Estimates only: a machine-learned model predicted what each named method would give, and no value below is a calculation or measurement. Some random noise has been added.

The estimated HSE06 number for the capture energy (drop in energy on adding one neutral interstitial to the neutral cluster) of Ge containing the Mo_i defect attached to a vacancy decorated with one Sb on adjacent substitutional sites is 2.8 eV.
Entry for Ir(111) bonded to RuO2(110) (rutile structure) with S at a coverage of 3/4 ML in between (remark: this method has passed no lab check, and failed one on pairs that react): estimated r2SCAN+rVV10 relaxed work of separation (cost per unit area of detaching the film, with the impurity on the more favourable face) = 0.7 J/m2.
Modelling N on the Si sublattice at the Si(111) face beneath a layer of Al (remark: an idealized interface) with estimated r2SCAN, one finds that the minimum segregation energy (interface minus semiconductor interior, at the most favourable site) is -1.5 eV.
With exchange and correlation described by estimated r2SCAN, the solute segregation energy (energy with the dopant at its preferred interface site less that with it in the semiconductor) for an interstitial Cr atom at an interface site in the amorphous Zr0.6Tm0.4O1.54N0.17/Si(001) stack (remark: an idealized interface; a learned potential made the glass) is about -4.22 eV.
Here the binding energy (cost of moving the two defects far apart, all species neutral) for Al2O3 (R-3c) containing S occupying one O site and interstitial W as nearest neighbours is given by estimated HSE06 as about -0.1 eV.
Result for Br on the O sublattice with the Ti interstitial as its nearest neighbour in rutile TiO2, estimated HSE06 level, binding energy (neutral pair relative to its separate neutral parts, positive if bound): -1.5 eV.
